ML estimates.

With ML-r²SCAN, we obtain for an AgHf electrode on a-Al2O3 (remark: a learned potential made the glass; this method failed a lab check) an effective work function of 3.78 eV. With ML-r²SCAN, we obtain for Ag2Au9Zn (P4/mmm, no. 123) a plasma frequency of 7.61 eV.